# Estimates from a network trained on simulations for real and hypothetical materials (not simulated directly)

NbAu2 on c-BN(110)
functional: ML-r2SCAN with HSE06 band edges
remark: this method failed a lab check
n-SBH: 2.86 eV

amorphous P44S31Te25
functional: ML-r2SCAN+rVV10
remark: a learned potential made the glass
Young modulus: 18.0 GPa